Calculated results with some random noise added

We ran approximate DFT-HSE06 on N on O's site next to interstitial H in Si2N2O (space group Cmc21) and found that its pair binding energy for N_O⁻¹ + Hᵢ⁻¹ -> (N_O–Hᵢ)⁻² (energy released on pairing) is -0.22 eV.
We ran approximate DFT-r2SCAN on diffusion of O-site F via O vacancies in monoclinic Ga₂O₃ (space group C2/m, no. 12) (β-phase, singly positive) and found that its E_m along [0 1 0] is 3.67 eV.
When In migration by the vacancy mechanism in ZnS (space group F-43m) (zinc-blende, on Zn's site, paired with a vacancy of Zn, charge -1) is calculated with approximate DFT-r2SCAN, the three-dimensional migration energy is 1.51 eV.
We ran approximate DFT-HSE06 on the Sn_Hf–V_O center in monoclinic HfO₂ and found that its (+2/0) transition level below the conduction band is 2.95 eV.
When the C_N–P_Si center in β-Si₃N₄ is calculated with approximate DFT-HSE06, the pair binding energy for C_N⁻¹ + P_Si⁺¹ -> (C_N–P_Si)⁰ (energy released on pairing) is 1.73 eV.
We ran approximate DFT-HSE06 on the Sc_Si–Ti_Si center in 4H-SiC (space group P6₃mc, no. 186) and found that its pair binding energy for E_F at midgap (energy released on pairing) is 0.02 eV.
When diffusion of Be-site Ga via Be vacancies in hexagonal BeO (space group P6₃mc, no. 186) (wurtzite, singly negative) is calculated with approximate DFT-r2SCAN, the migration barrier in the (0 0 1) plane is 2.2 eV.
When the Mg_Zn–V_O center in ZnO is calculated with approximate DFT-HSE06, the pair binding energy for neutral pair from neutral constituents (energy released on pairing) is -1.08 eV.
We ran approximate DFT-HSE06 on the Al_Y–Hf_Y center in cubic Y₂O₃ (space group Ia-3, no. 206) and found that its (+1/0) donor level above the valence band is 4.94 eV.
We ran approximate DFT-HSE06 on the B_N–Hᵢ center in hexagonal BN and found that its (+1/0) donor level above the valence band is 1.02 eV.
When As on N's site next to interstitial Be in wurtzite GaN (space group P63mc) is calculated with approximate DFT-HSE06, the pair binding energy for E_F at midgap (energy released on pairing) is 0.3 eV.
We ran approximate DFT-r2SCAN on diffusion of O-site S via O vacancies in monoclinic ZrO₂ (space group P2₁/c, no. 14) (monoclinic, net charge 0) (remark: In HSE06, in the smaller cell, the end of a hop relaxed to below the form that HSE06's barrier counts from, so that barrier may be too low by about 0.1 eV) and found that its E_m along [0 1 0] is 2.41 eV.